Estimates from a network trained on simulations for possibly hypothetical materials (not first-principles results):

[ML-r2SCAN] Zr3Ni2GaZnAl2 [Amm2]: root-mean-square Fermi velocity = 3.25 ×10⁵ m/s
[ML-r2SCAN] V4BiGeN2 [P-6]: root-mean-square Fermi velocity = 3.00 ×10⁵ m/s
[ML-r2SCAN] HfZrTiNiPd3As4 [Pm]: root-mean-square Fermi velocity = 2.28 ×10⁵ m/s
[ML-r2SCAN] Rh3In2Al [Cmmm]: root-mean-square Fermi velocity = 6.73 ×10⁵ m/s
[ML-r2SCAN] Ca2HfSnAs4 [P2/m]: root-mean-square Fermi velocity = 4.89 ×10⁵ m/s
[ML-r2SCAN] Ti2In2O [P3m1]: root-mean-square Fermi velocity = 3.65 ×10⁵ m/s
[ML-r2SCAN] Ti4AlCo5IrAu2 [Pmmn]: root-mean-square Fermi velocity = 3.14 ×10⁵ m/s
[ML-r2SCAN] IrPd2Ga8 [C2/m]: root-mean-square Fermi velocity = 7.17 ×10⁵ m/s